Machine-learning estimates, not calculations

At the ML-predicted HSE06 level, Ca on Zr's site next to W on Zr's site in monoclinic ZrO2 [P21/c] (remark: shallow levels aren't counted) shows a (0/1-) thermodynamic transition level below the conduction band edge of 1.81 eV.